Formula	Space group	System	Method	Result
La6YS8	#225	-	ML-r2SCAN+rVV10	average interband ε₂ between 800 and 2500 nm 4.3
Cu2ZnSiS4(110)/Ba2TiO4(10-1) interface	-	-	ML-r2SCAN+rVV10	potential step due to the interface dipole 1.62 eV
CsCu2ICl2	#11	-	ML-r2SCAN + SOC	valence-band spin-splitting coefficient α 0.0000 eV Å
ThNbMoSe2S4	#187	-	ML-r2SCAN+rVV10	imaginary dielectric function ε_2(633 nm) 4.1
Na3FeO3	#12	300 K	ML-r2SCAN+U	lattice thermal conductivity at a crystallite size of 100 nm 2.51 W m⁻¹ K⁻¹
AuPt4	#71	-	ML-r²SCAN	ε_2^inter(3 eV) 10.5
LaCu5Ca2	P21/c	-	ML-r²SCAN	ε_2^inter(1 eV) 40.6
CuTiGe2O7	C2/m	-	ML-r2SCAN+U	energy of the lowest non-ferromagnetic order relative to the ferromagnetic state -3 meV per magnetic atom
CsTiZnTe3	Cmcm	-	ML-r2SCAN+rVV10	ΔE(VB1–VB2) 0.041 eV
Y2Ir2Ga3	C2/m	-	ML-r²SCAN	RMS Fermi velocity 4.99 ×10⁵ m/s
LiZnGa8Co10	I4/mmm	-	ML-r²SCAN	D(E_F) with spin-orbit interaction 0.261 per eV per atom
TiNi3Sb4	#156	-	ML-r2SCAN+rVV10	ε_2^inter(5 eV) 10.0
Na14Mn2O9	#147	-	ML-r2SCAN+U	E(VB) − E(VB−1) in the spin channel of the valence-band maximum 0.000 eV
Te7MoSi16O48	C2	-	ML-r2SCAN+U	energy of the lowest non-ferromagnetic order relative to the ferromagnetic state 0 meV per magnetic atom
Hf10SrO21	P-1	-	ML-r²SCAN	magnetic moment per atom 0.000 μB per atom
Sr4Mg2Zn3Se6O3	Pc	-	ML-HSE06	optical index n 2.16